ML-r2SCAN+rVV10 predicts that a neutral nitrogen vacancy in orthorhombic Rb₃AgN₄ (space group Pmmn, orthorhombic) has a net magnetic moment of the vacancy supercell relative to the pristine supercell of 1.064 Bohr magnetons.